Estimates, from a fitted model

ML-estimated bulk modulus [GPa]:
CaO4Y2 (space group Pnma) = 120
Mn0.02Fe1.98AlB2 = 160
Zr0.8Hf0.2S2 = 39
Ti2PC = 200
Sc3Nb0.92Mo0.08O7 = 160
Nb0.7W0.3 = 210
Li0.8O0.2YF4 = 80
Pt14Rb2Te9 (space group I4/m) = 90